# A fitted model's guesses for possibly hypothetical materials (not calculations)

[ML-r2SCAN+rVV10] amorphous N90Zr10 oxide (remark: a learned potential made the glass): density = 3.45 g/cm³
[ML-r2SCAN] Mg4 Nb1 Ni15 (space group P4/mmm): plasma frequency = 2.94 eV
[ML-r2SCAN] amorphous Hf60Zr28Ni12 oxide (remark: a learned potential made the glass): static dielectric constant = 20.4
[ML-r2SCAN] Co2 Ga1 Zr2 (space group C2/c), (11-2) slab: surface energy = 1.87 J/m2
[ML-r2SCAN] Fe6 O15 S1 Se2 Sr9 (space group P4/mmm) (remark: without LO-TO splitting): highest zone-center phonon = 720 cm-1
[ML-r2SCAN] I1 Na1 O3 (space group R3c): static dielectric constant = 7.9
[ML-r2SCAN+rVV10] tantalum zirconium titanium oxide glass (Zr/(Ta+Zr+Ti) = 0.31, Ti/(Ta+Zr+Ti) = 0.18) (remark: a learned potential made the glass): Young's modulus = 107 GPa
[ML-r2SCAN with HSE06 band edges] Ba1 F6 Pb1 (space group R-3), Au(i) defect, under the most favorable growth conditions for the defect (remark: further charges may be stable): formation energy with Fermi level in mid gap = 1.33 eV
[ML-r2SCAN] K3AgSBr2 (space group Cmcm): electron effective mass = 0.44 m_e
[ML-r2SCAN] Al1 B12 H12 (space group P-1): bulk modulus = 11.3 GPa
[ML-r2SCAN with HSE06's shift] hafnium zirconium lanthanum oxide glass (Zr/(Hf+Zr+La) = 0.21, La/(Hf+Zr+La) = 0.1) (remark: a learned potential made the glass; this method failed a lab check): estimated Tauc gap = 5.34 eV
[ML-r2SCAN] B3 F1 Mg5 O9 (space group Cm): hole mass = 6.2 m_e
[ML-HSE06] Na2 O6 Pd2 Zn1 (space group C2/m), (11-2) slab, from the bulk band edges: ionization potential = 6.42 eV
[ML-r2SCAN] B1 F4 Li1 (space group Pnma): electron effective mass = 0.72 m_e
[ML-r2SCAN+rVV10 with HSE06 band edges] Ag(001) on BeAl2O4(101): electron barrier = 4.69 eV
[ML-r2SCAN+rVV10] Ba1 Sn2 Te3 (space group P63), V(Te)⁰ defect, in the tellurium-rich limit: formation energy = 2.22 eV
[ML-r2SCAN+U] Cu1 Sb3 Tl1 (space group P-1): shear modulus = 11.6 GPa
[ML-RPBE] B4 Co2 Mg1 (space group Immm), (001) slab: adsorption energy of C by RPBE = 2.48 eV
[ML-PBEsol] CaMg3Ti4O12 (space group Im-3): estimated band gap = 2.22 eV
[ML-r2SCAN+rVV10 with HSE06 band edges] Ru(0001) contact to MoSSe monolayer (Se side down) (remark: this method failed a lab check): electron barrier = 0.93 eV
[ML-RPBE] Co1 Fe1 (space group Pm-3m), (110) slab: adsorption energy of O by RPBE = -0.42 eV
[ML-r2SCAN] Al3 Bi3 Ge2 Ir1 (space group P-62m), (10-10) slab: work function = 4.16 eV
[ML-r2SCAN] AlCo2Zn (space group P4/mmm): formation energy = -0.16 eV/atom
[ML-r2SCAN+rVV10] Bi2 Cu3 La3 Sb2 (space group P-3): shear modulus = 42.4 GPa